# Properties predicted by machine learning

compound; symmetry; theory; result
HoFeB; P3; ML-r²SCAN; mean linear thermal expansion at 300 K 8 ppm/K
Cl-doped Co at 800 K; -; ML-r²SCAN; free energy of segregation to grain boundaries -1.2 eV